Estimates for ideal, clean interfaces

- cubic ZrN(100) on tetragonal NbIr(101): ML-r2SCAN+rVV10 work of separation 2.9 J m-2
- rhombohedral Bi₂Te₂Se(0001) on trigonal Ge₂As₂Te₅(0001): ML-r2SCAN+rVV10 work of separation 0.3 J m-2
- orthorhombic NaMgF₃(010) on tetragonal Sr₃Ti₂O₇(001): ML-r2SCAN+rVV10 work of separation 2 J m-2
- Cd(0001) on polar orthorhombic hafnia-type ZrO₂(210): ML-r2SCAN+rVV10 (remark: this method failed a lab check: a work of adhesion's change between two substrates) work of separation 0.7 J m-2
- rhombohedral CuRhO₂(01-12) on cubic CdS(100): ML-r2SCAN+rVV10 work of separation 1.3 J m-2
- Pnma Rb2ZnCl4(010) on Pnma PbBr2(101): ML-r2SCAN+rVV10 work of separation 0.4 J m-2
- orthorhombic Ru₅Si₃(010) on orthorhombic HfSi(110): ML-r2SCAN+rVV10 work of separation 4.5 J m-2
- hexagonal Ru(10-10) on TiO₂(110) [P4₂/mnm]: ML-r2SCAN+rVV10 (remark: this method failed a lab check: work of separation) work of separation 1.4 J m-2
- cubic PbTiO₃(110) on cubic Si(100): ML-r2SCAN+rVV10 work of separation 2.1 J m-2
- cubic Mo(110) on tetragonal Sn(110): ML-r2SCAN+rVV10 work of separation 3 J m-2
- tetragonal TiSb₂(110) on cubic Co₂MnAl(110): ML-r2SCAN+rVV10 work of separation 2.6 J m-2
- tetragonal SnO₂(100) on trigonal SnSe₂(0001): ML-r2SCAN+rVV10 work of separation 0.3 J m-2